Predictions of a model fitted to DFT for real and hypothetical materials (not calculations)

With ML-r²SCAN, we obtain for Ca2Cd(BS3)2 (space group R-3m, rhombohedral) a static dielectric constant ε0 of 10.

Calculations on LiWAl26Ge26 (space group Cm) with ML-r²SCAN yield a shear modulus μ of 41 GPa.

With ML-r²SCAN, we obtain for amorphous P77Zr13B10 (remark: a learned potential made the glass) a ρ of 3.8 g/cm^3.

Calculations on a selenium-on-cadmium antisite defect in Cd3TeSe2 (space group Cc, monoclinic) with ML-HSE (remark: further charges may be stable) yield a donor level (+1/0) above Ev of 0.4 eV.